Ti2Ga5Ge (space group P4/nmm) was studied in ML-DFT-r2SCAN, where its incompressibility equals 113 GPa.
BeNa2SiTe4 (space group #82) was studied in ML-r2SCAN+rVV10 (remark: without LO-TO splitting), where its highest phonon wavenumber at q = 0 (without LO–TO splitting) equals 447 cm⁻¹.
Within ML-HSE06 + SOC, the In0.1875Al0.8125P/Cd0.4375Mg0.5625S0.8125Se0.1875 heterojunction (substrate: Zn0.4375Mg0.5625S(110)) (remark: this method failed a lab check) is found to have a conduction band offset ΔE_c (positive if lower in In0.1875Al0.8125P) of -0.1 eV.
Within ML-DFT-r2SCAN, SiO2/HfO2 (amorphous, dipole layer: Sn oxide, cation dose: 3.6×10¹⁴/cm²) (remark: a learned potential made the glass; this method failed a lab check; the HfO2 is largely crystalline) is found to have a ΔV_th of -0.02 V.
Zn2Ag6Sr (space group #123) was studied in ML-DFT-r2SCAN, where its unscreened plasma frequency equals 6.1 eV.
P21/c lanthanum vanadate (001) with a P63/mmc boron nitride (0001) overlayer was studied in ML-r2SCAN+rVV10 (remark: this method failed a lab check), where its work of separation equals 0.4 J/m^2.
a zirconium dodecaboride contact to zinc oxide (10-10) was studied in ML-r2SCAN with HSE06 band edges (remark: this method failed a lab check), where its n-type Schottky barrier height equals -0.3 eV.
VLa3SrO8 (space group #63) was studied in ML-r2SCANh, where its static relative permittivity equals 16.
Within ML-r2SCAN with HSE06 band edges, MoAl5 on 3C-SiC(001) (remark: this method failed a lab check) is found to have an n-type Schottky barrier height of 0.5 eV.
Within ML-DFT-HSE06, La4Mn2Bi2Se3S9 (space group C2) is found to have a predicted energy band gap of 0.5 eV.
Mg4BAsSe4 (space group Pca21) was studied in ML-r2SCAN+rVV10, where its predicted energy band gap equals 1.6 eV.
Ni12Ti3Sc (space group #187) was studied in ML-DFT-r2SCAN, where its predicted energy band gap equals 0.0 eV.